{"compound": "orthorhombic Cu₂Be₂GeO₅", "space_group": "Ibam, No. 72", "method": "ML-r2SCAN meta-GGA", "static dielectric constant": 8.7}
{"compound": "La₅Si₃–AlN(0001) interface", "method": "ML-r2SCAN meta-GGA", "interface energy [J/m²]": 1.48}